Estimated by a model fitted to DFT

{"compound": "Pm-3m PdCu3(111) on I-42m V3S(101)", "method": "ML-estimated r2SCAN+rVV10", "work per unit area to separate the interface into two free surfaces [J/m²]": 3.16}
{"compound": "antimony(0001)/K-ended cubic perovskite-structured potassium magnesium fluoride (001) interface", "method": "ML-estimated r2SCAN+rVV10", "remark": "this method failed a lab check: a work of adhesion's change between two substrates", "reversible work per unit area to separate the interface into two free surfaces [J/m²]": 0.19}
{"compound": "fluorite-type praseodymium dihydride (111) deposited on hexagonal Nb2AlC(0001)", "method": "ML-estimated r2SCAN+rVV10", "work per unit area to separate the interface into two free surfaces [J/m²]": 2.58}
{"compound": "P4/mmm FePd(001) on Cmc21 Sr2Nb2O7(010)", "method": "ML-estimated r2SCAN+rVV10", "remark": "this method failed a lab check: work of separation", "work per unit area to separate the interface into two free surfaces [J/m²]": 1.43}
{"compound": "zirconium(0001)/rock salt-structured titanium nitride (001) interface", "method": "ML-estimated r2SCAN+rVV10", "remark": "this method has passed no lab check, and failed one on pairs that react", "reversible work per unit area to separate the interface into two free surfaces [J/m²]": 3.25}
{"compound": "tetragonal CoPt(100) deposited on monoclinic copper germanium selenide (010)", "method": "ML-estimated r2SCAN+rVV10", "remark": "this method failed a lab check: work of separation", "work per unit area to separate the interface into two free surfaces [J/m²]": 2.23}
{"compound": "FeB-type zirconium monogermanide (001) deposited on cubic cadmium sulfide (110)", "method": "ML-estimated r2SCAN+rVV10", "remark": "this method failed a lab check: work of separation", "work per unit area to separate the interface into two free surfaces [J/m²]": 1.19}
{"compound": "gallium selenide (0001) [P6_3/mmc] deposited on rhombohedral Ge4As2Te7(0001)", "method": "ML-estimated r2SCAN+rVV10", "work per unit area to separate the interface into two free surfaces [J/m²]": 0.23}